{"formula": "Ca2Al3Sn4", "sg": "C2/m", "xc": "ML-r2SCAN", "colour CIELAB (L*)": 84.7}
{"formula": "BiF", "sg": "Pnma", "xc": "ML-r2SCAN+rVV10", "colour CIELAB (L*)": 66.3}
{"formula": "Ca2Mg5ScRh2", "sg": "P-6m2", "xc": "ML-r2SCAN", "colour CIELAB (L*)": 81.1}
{"formula": "CePtGa", "sg": "Pnma", "xc": "ML-r2SCAN", "colour CIELAB (L*)": 76.4}